Machine-learning estimates, not calculations

{"formula": "bixbyite diindium trioxide", "case": "pair made of an interstitial vanadium atom and an interstitial Mn atom", "xc": "ML-hybrid DFT (HSE06)", "remark": "shallow levels aren't counted", "triple donor level (+3/+2) above Ev [eV]": 1.83}
{"formula": "monoclinic zirconium(IV) oxide", "sg": "P2_1/c, monoclinic", "case": "Mo_Zr-La_Zr associate", "xc": "ML-estimated hybrid DFT (HSE06)", "remark": "shallow levels aren't counted", "donor level (+1/0) above Ev [eV]": 2.94}
{"formula": "hexagonal La2O3", "sg": "P-3m1", "case": "Ba on La's site next to Mo on La's site", "xc": "ML-predicted hybrid DFT (HSE06)", "remark": "shallow levels aren't counted", "donor level (+1/0) above Ev [eV]": 2.6}
{"formula": "molybdenite (moly disulfide)", "sg": "P6_3/mmc, hexagonal", "case": "pair made of an interstitial vanadium atom and a Re-for-Mo substitution", "xc": "estimated hybrid DFT (HSE06)", "remark": "shallow levels aren't counted", "double donor level (+2/+1) above Ev [eV]": 0.65}
{"formula": "zinc-blende indium monophosphide", "sg": "F-43m, cubic", "case": "O_i-W_In associate", "xc": "ML-estimated hybrid DFT (HSE06)", "remark": "shallow levels aren't counted", "triple donor level (+3/+2) above Ev [eV]": 0.36}
{"formula": "corundum (aluminum(III) oxide)", "case": "Fe_Al-Fe_Al associate", "xc": "surrogate hybrid DFT (HSE06)", "remark": "shallow levels aren't counted", "acceptor level (0/−1) above Ev [eV]": 4.16}
{"formula": "ordered Hf0.5Zr0.5O2", "sg": "Pc, monoclinic", "case": "Zn_Hf-Cu_Zr associate, an ordered alloy", "xc": "ML-predicted hybrid DFT (HSE06)", "remark": "shallow levels aren't counted", "transition level (−4/−5) above Ev [eV]": 3.45}
{"formula": "monoclinic HfO2", "sg": "P21/c", "case": "Nb on Hf's site next to interstitial Hf", "xc": "ML-hybrid DFT (HSE06)", "remark": "shallow levels aren't counted", "double acceptor level (−1/−2) above Ev [eV]": 5.42}